Estimated by a model fitted to DFT

Q: What does estimated HSE06 give for a missing silicon atom next to a nitrogen atom at an interstitial site in diamond cubic Si in Fd-3m?
A: The binding energy for all-neutral constituents is 2.83 eV.

Q: What does ML-estimated HSE06 give for Zr on Hf's site next to interstitial Fe in HfO2 in Pca21?
A: The binding energy for Zr_Hf(0) + Fe_i(0) → Zr_Hf–Fe_i(0) is 0.07 eV.

Task: estimate the ML-predicted HSE06 result for the O_N-Cr_i pair in wurtzite AlN.
Answer: binding energy when E_F lies at the valence band's top -1.96 eV

Q: What does estimated r2SCAN give for interstitial Ru diffusion in Al2O3 in C2/m (θ-phase, charge +2)?
A: The hopping barrier for long-range diffusion is 1.38 eV.

Task: estimate the ML-HSE06 result for the interstitial Ag atom with charge +2 in cuprite Cu2O.
Answer: migration barrier 0.43 eV

Task: estimate the surrogate r2SCAN result for diffusing Pt interstitials [0] in tetragonal ZrO2.
Answer: hopping barrier for long-range diffusion 1.52 eV

Task: estimate the ML-estimated r2SCAN result for interstitial Sb atoms with charge 0 in BeO (wurtzite).
Answer: kinetic barrier to long-range diffusion 1.38 eV

Q: What does estimated r2SCAN give for Co_i in the 0 charge state in 3C-SiC?
A: The energy barrier for diffusion (excluding formation) is 1.81 eV.

Q: What does ML-estimated HSE06 give for C on Zn's site next to Cl on O's site in wurtzite ZnO in P63mc?
A: The binding energy of the complex formed via C_Zn(+2) + Cl_O(+1) → C_Zn–Cl_O(+3) is -0.59 eV.

Task: estimate the ML-predicted HSE06 result for interstitial carbon beside selenium replacing a sulfur atom in zinc-blende ZnS (remark: shallow levels aren't counted).
Answer: (0/-1) level measured from the valence band maximum 2.48 eV

Q: What does surrogate r2SCAN give for Ag atom at an interstitial site with charge +2 in In2O3 in Ia-3 (bixbyite)?
A: The activation energy for migration is 0.65 eV.

Task: estimate the surrogate HSE06 result for the nearest-neighbour pair of the La_In substitutional defect and one Ba atom in place of a host In atom in zinc-blende InP (remark: shallow levels aren't counted).
Answer: 0/-1 level below the conduction band minimum 1.01 eV

Q: What does ML-predicted HSE06 give for Ca on Ga's site next to Hf on In's site in crystalline InGaZnO4, with Ga and Zn ordered in rows?
A: The binding energy (positive if they attract) (Ca_Ga(0) + Hf_In(+1) → Ca_Ga–Hf_In(+1)) is 0.21 eV.

Task: estimate the ML-HSE06 result for a nearest-neighbor pair of interstitial Cu and Si replacing a W atom in bulk 2H-WS2.
Answer: charge-conserving binding energy for Si_W(-1) + Cu_i(+1) → Si_W–Cu_i(0) 0.97 eV

Q: What does surrogate r2SCAN give for the Mn_C-V_C pair with charge 0 in diamond?
A: The kinetic barrier to long-range diffusion is 7.88 eV.

Task: estimate the estimated HSE06 result for the nearest-neighbour pair of a vacant Si site and an interstitial Fe atom in α-quartz SiO2.
Answer: energy lowering upon pairing, v_Si(-3) + Fe_i(0) → v_Si–Fe_i(-3) 3.94 eV